# Output of a DFT surrogate for real and hypothetical materials (not first-principles results)

When CeU<sub>4</sub>O<sub>10</sub> [#2] is calculated with ML-r2SCAN+U, the mean electron mass is 9 m_e.
When Sn2SiO6 [P21212] is calculated with ML-r²SCAN, the mean electron mass is 0.3 m_e.
We ran ML-r2SCAN+rVV10 on CsDyHgS<sub>3</sub> [#63] and found that its mean electron mass is 0.4 m_e.
When FeTiSnO<sub>6</sub> [#8] is calculated with ML-r2SCAN+U, the mean electron mass is 2.5 m_e.
When Ba<sub>6</sub>Ca<sub>6</sub>Pu<sub>2</sub>Np<sub>4</sub>As<sub>6</sub>O<sub>15</sub> [#99] is calculated with ML-r²SCAN, the mean electron mass is 8 m_e.
We ran ML-r²SCAN on Ca<sub>7</sub>NiSe<sub>8</sub>O<sub>24</sub> [#19] and found that its mean electron mass is 25 m_e.
When BaYHgTeS2 [P-1] is calculated with ML-r2SCAN+rVV10, the mean electron mass is 0.6 m_e.
We ran ML-r2SCAN+rVV10 on K<sub>2</sub>Ga<sub>2</sub>NpS<sub>6</sub> [#12] and found that its mean electron mass is 10 m_e.
We ran ML-r2SCAN+U on FrNiInBr<sub>6</sub> [#74] and found that its mean electron mass is 2.5 m_e.
We ran ML-r2SCAN+rVV10 on C<sub>11</sub>H<sub>9</sub>ClF<sub>4</sub>OSe<sub>2</sub> [#2] and found that its mean electron mass is 4 m_e.
We ran ML-r2SCAN+rVV10 on HgAl<sub>2</sub>Te<sub>4</sub> [#7] and found that its mean electron mass is 0.3 m_e.
We ran ML-r2SCAN+rVV10 on ordered GaAs<sub>0.8</sub>P<sub>0.2</sub> [#20] and found that its mean electron mass is 0.10 m_e.
When Pb<sub>2</sub>HgO<sub>2</sub>(SeO<sub>4</sub>) [#2] is calculated with ML-r2SCAN+rVV10, the mean electron mass is 0.9 m_e.
When K<sub>2</sub>TiMnVO<sub>7</sub> [#14] is calculated with ML-r2SCAN+rVV10, the mean electron mass is 6 m_e.
We ran ML-r2SCAN+rVV10 on LaAcSe<sub>4</sub> [#8] and found that its mean electron mass is 0.4 m_e.
When Y<sub>3</sub>Ga<sub>2</sub>GeBr<sub>17</sub> [#2] is calculated with ML-r2SCAN+rVV10, the mean electron mass is 2.6 m_e.